At the ML-r2SCAN meta-GGA level, ordered NiCd0.5Zn0.5SeS in P41 shows a hole mass of 1.7 m_e.

At the ML-r²SCAN+rVV10 level, melt-quenched amorphous La–W–O (25.6 at.% La, 9 at.% W and 65.4 at.% O) (remark: a learned potential made the glass) shows a Young's modulus of 69 GPa.

According to ML-r²SCAN with HSE06 band edges, substitutional fluorine on the oxygen site in Zn2PbO4 in Imma (remark: further charges may be stable) has a transition level above valence band (+1/0) of 1.7 eV.

At the ML-r2SCAN meta-GGA level, InCu3Si2Te3S4 in I-4 shows an electronic permittivity of 9.

According to ML-r2SCAN meta-GGA, a-CoHfFeB (atomic ratio Co:Hf:Fe:B = 60:7:5:28) (remark: a learned potential made the glass; the modulus is about 15% above a fully relaxed glass's) has a Young's modulus of 196 GPa.

According to an ML model of a dielectric-dependent hybrid + SOC, β-Lu2O3/β-Al1.5Ga0.5O3 on a (010) β-Ga2O3 substrate (remark: this method failed a lab check) has a hole barrier from the first layer into the second of 0.7 eV.

According to ML-HSE06 hybrid DFT, Na2TcBr6 in P21/c has an estimated band gap of 2.6 eV.

According to an ML model of a dielectric-dependent hybrid + SOC, β-Al0.75Ga1.25O3/β-Al0.75In0.25GaO3 on a (010) β-Al0.25In0.25Ga1.5O3 substrate (remark: this method failed a lab check) has an electron barrier from the first layer into the second of -0.2 eV.

At the ML-r²SCAN+rVV10 level, amorphous Hf90B8Co2 oxide (remark: a learned potential made the glass) shows a formation energy of -3.6 eV/atom.

At the ML-r2SCAN meta-GGA level, Sc2Pd9Pt in P4/mmm shows a shear modulus of 57 GPa.

According to ML-r²SCAN+rVV10 with HSE06 band edges, a missing copper atom in CsCu7TeMo3S12 in Cmcm (growth conditions giving the lowest defect formation energy) (remark: further charges may be stable) has a formation energy with Fermi level in mid gap of 0.5 eV.

At the ML-r²SCAN with hybrid band edges level, the amorphous Nb0.9La0.1O2.4/Si interface (remark: a learned potential made the glass; this method failed a lab check) shows an electron barrier of 0.3 eV.

According to ML-r2SCAN meta-GGA, the (10-2) facet of PdIn2O4 in P21/c (from the bulk band edges) has an ionization potential of 5.3 eV.

According to ML-r²SCAN+rVV10, VWO2Te2 in P-6m2 (remark: without LO-TO splitting) has a top optical phonon of 572 cm⁻¹.

According to ML-r2SCAN meta-GGA, PaNi2SnPSe in Pca21 (remark: without LO-TO splitting) has a top optical phonon of 327 cm⁻¹.

At the ML-r2SCAN meta-GGA level, Ni5Zn2Al in I4/mmm shows an estimated band gap of 0.0 eV.

According to ML-r2SCAN meta-GGA, the Ta host with Au solute at T = 900 K has a free energy of segregation to grain boundaries of -0.5 eV.

According to ML-r²SCAN with HSE06 band edges, Fe3Si in contact with ZnO (0001) (remark: this method failed a lab check) has an electron barrier of -0.4 eV.

According to ML-r²SCAN+rVV10, a TiSi2 (010) (Cmcm)/rhombohedral IrF3 (10-14) junction, lattice match 2 (remark: this method failed a lab check) has a work of separation of 3.8 J/m².

According to ML-r²SCAN+rVV10, a P-AuBr (001)/tetragonal CuAl2 (110) junction (remark: this method failed a lab check) has a work of separation of 0.4 J/m².

At the ML model of a dielectric-dependent hybrid + SOC level, Sr0.5Pb0.5Zr0.75Hf0.25O3/PbTiO3 on a (001) Ba0.5Pb0.5TiO3 substrate (remark: this method failed a lab check) shows a hole barrier from the first layer into the second of -0.2 eV.

At the ML-r²SCAN+U level, CdYb2O4 in Fd-3m (remark: without LO-TO splitting) shows a top optical phonon of 578 cm⁻¹.

At the ML-HSE06 hybrid DFT level, the (110) facet of AuGaS2 in Fdd2 (from the bulk band edges) shows an ionization potential of 6.4 eV.

According to ML-r2SCAN meta-GGA, Pd5AuIn3 in P63/mcm has a shear modulus of 34 GPa.

According to ML-HSE06 + SOC, AlAs0.9375P0.0625/GaAs0.5625Sb0.4375 on a (001) GaAs substrate (remark: this method failed a lab check) has an electron barrier from the first layer into the second of 0.1 eV.

According to ML-r²SCAN+rVV10, CuScSnTe2Se in Cmcm (evaluated at temperature T = 300 K) has an isotopically pure lattice thermal conductivity of 1.1 W/(m K).

According to ML-r2SCAN meta-GGA, melt-quenched amorphous BiTeSe (atomic ratio Bi:Te:Se = 28:39:33) (remark: a learned potential made the glass) has a static dielectric constant of 33.

According to ML-HSE06 hybrid DFT, the (010) facet of HfVW2O10 in Pc (from the bulk band edges) has an ionization potential of 8.3 eV.

At the ML-r²SCAN+rVV10 with HSE06 band edges level, F-43m ZnS(110) on P4/mbm RbAlF4(100) shows a valence offset (film less substrate) of 4.3 eV.

According to ML-r²SCAN with hybrid band edges, the amorphous Hf0.8Sr0.2O1.1N0.47/InGaAs2 interface (remark: a learned potential made the glass; this method failed a lab check) has an electron barrier of 2.4 eV.

According to ML-r²SCAN+rVV10 with HSE06 band edges, orthorhombic SrSi6N8 (010) contacted by hexagonal WC (11-20) (remark: this method failed a lab check) has an electron barrier of 2.1 eV.

According to ML-r2SCAN meta-GGA, the (116) facet of EuNiN in P42/mmc has a surface energy of 1.4 J/m².